Estimated by a model fitted to DFT

{"compound": "monoclinic HfO2", "space_group": "P21/c", "system": "vacancy of Hf next to interstitial Na", "method": "surrogate HSE06", "binding energy (positive if they attract) (Fermi level at the host's own trapped hole's level) [eV]": 1.48}
{"compound": "4H-SiC", "space_group": "P6₃mc, No. 186", "system": "O-for-C substitution adjacent to a Ti-for-C substitution", "method": "ML-HSE06", "binding energy (positive if they attract) (O_C(+1) + Ti_C(0) → O_C–Ti_C(+1)) [eV]": 0.98}
{"compound": "α-Al₂O₃", "system": "As-for-Al substitution adjacent to a Cu-for-Al substitution", "method": "ML-predicted HSE06", "remark": "shallow levels aren't counted", "transition level above valence band (-2/-4) [eV]": 6.69}